| Formula | Space group | Case | Method | Remark | Valence band maximum below the vacuum level [eV] |
|---|---|---|---|---|---|
| tetragonal BCuNdO4 | P4_122 | (110)-oriented surface | ML-r²SCAN | 4f levels left out | 4.92 |
| KTaO3 | R-3c | (01-12) surface | ML-r²SCAN | - | 5.30 |
| orthorhombic K3PSe2S2 | Pnma | (100)-oriented surface | ML-r²SCAN | - | 4.55 |
| triclinic Ta8BeZn15N24 | P1 | (2-10)-oriented surface | ML-r2SCAN+rVV10 | - | 5.24 |